All values below are estimates from a machine-learned model of what the named method would give, not calculations or measurements. Some random noise has been added.

ML-estimated HSE06 | a monovacancy with one In and one Sn substituted in its first shell in Si (elemental silicon) | overall cluster binding energy (all species neutral, positive when more stable than the fully separated parts) | 3.0 eV
As for an extra vanadium atom between lattice sites attached to a vacancy whose nearest neighbours include four As in diamond-cubic Ge, the incremental binding energy (separate cluster and interstitial minus the combined complex, all neutral) with ML-estimated HSE06 comes out at 2.5 eV.
For reference, the ML-estimated r2SCAN+rVV10 relaxed interfacial work of separation for the interface between Au(111) and NbSi2(11-21) (C40 structure) containing 4.3e14 F atoms per square centimetre (remark: this method has passed no lab check, and failed one on pairs that react) is 1.4 J/m2.
The ML-estimated HSE06 result for the E_bind for neutral defects (positive = bound) of a substitutional Y impurity neighboring O at an interstitial site in diamond cubic elemental silicon (Fd-3m, #227) is 1.5 eV.
ML-estimated HSE06 binding energy (positive if they attract) (between neutral defects) for the v<sub>O</sub>-H<sub>O</sub> complex in wurtzite beryllium monoxide (P6<sub>3</sub>mc): 1.1 eV.
